Properties predicted by machine learning for known or invented materials.

| compound | space group | case | theory | remark | result |
|---|---|---|---|---|---|
| SbTa on amorphous Al2O3 | - | - | ML-r²SCAN | a learned potential made the glass | unrelaxed work of separation 0.24 J/m² |
| cubic KBr(100) covered by bcc Ta(110), lattice match 2 | - | - | ML-r2SCAN+rVV10 | this method failed a lab check | work of separation 0.39 J/m² |
| NiIrVS4 | Imm2 | (141) surface | ML-r2SCAN+rVV10 | - | work function 5.39 eV |
| LaIr4Sb12 | Im-3 | (110) surface | ML-r2SCAN+rVV10 | - | surface energy 1.12 J/m² |
| Cu₂CdSnTeSe₃ | Cm | uranium on the cadmium site, in the growth that favours it most | ML-r2SCAN+rVV10 with HSE06 band edges | further charges may be stable | formation energy with Fermi level in mid gap 1.42 eV |
| amorphous Al₀.₈₉Ta₀.₁₁O₁.₆₁ | - | - | ML-r2SCAN+rVV10 | a learned potential made the glass | formation energy -3.20 eV/atom |
| Fm-3m Ca(100) on Pmn21 Ag3PS4(110) | - | - | ML-r2SCAN+rVV10 with HSE06 band edges | this method failed a lab check | electron barrier 0.63 eV |
| amorphous Zr90Mg10 oxide | - | - | ML-r²SCAN | a learned potential made the glass | static dielectric constant 23.4 |
| cubic GaAs(100) on cubic Rb₃AuO(110), lattice match 2 | - | - | ML-r2SCAN+rVV10 with HSE06 band edges | - | valence offset (film less substrate) 0.45 eV |
| CaFe₂Cl₈(221̄) | C2/c | from the bulk band edges | ML-HSE | - | ionization potential 8.91 eV |
| InPO₄·H₂O | P1̄ | - | ML-HSE | - | predicted band gap 5.50 eV |
| BaTiBi₉Pd₃Ru₂ | P2₁ | - | ML-r²SCAN | - | plasma frequency 2.19 eV |